Compound; Space group; Theory; Result
glassy As₁₉Te₆₄S₁₇ (at.%); -; an ML model of a learned potential; density 5.17 g/cm³
Sc₅Fe₃Mo₁₀Ru₂; Cm, monoclinic; ML-DFT-r2SCAN; predicted band gap 0.00 eV